Estimates, from a fitted model

Columns: ML-estimated Young's modulus [GPa]; ML-estimated bulk modulus [gigapascals]; ML-estimated Debye temperature [K]
Nb3.4Co9.6: 260 217 458
K₃ScN₅O₁₁ [Pnma, #62]: 32 26.6 290
Ge₀.₉₅P₀.₀₅: 100 71 346
Nb6.2Co6.8: 240 225 391
AlVOs2: 390 289 442
Ca₂Ni₁₇: 180 148 407
Gd₂AlNi₉: 170 144 366
Cr₇Ga₆: 170 122 427
Eu₃Ag₃Nd₆Fe₇: 45 44.0 173
Li₂SrCd₂Ge₂ [R3̄m, #166]: 66 45.2 262
Ti₀.₀₇W₀.₉₃C [Fm3̄m, #225]: 583 385 617
Hf₀.₃Zr₀.₇C₀.₉₄ [Fm3̄m, #225]: 410 225 645
Al₃GaC: 170 112 544
Al0.8Ru6.32O0.176W0.704 [Pm-3m]: 330 284 404
Hf₃Mo₂C₃N₂ [Fm3̄m, #225]: 420 298 517
B₀.₁Yb₀.₉Se: 90 61 230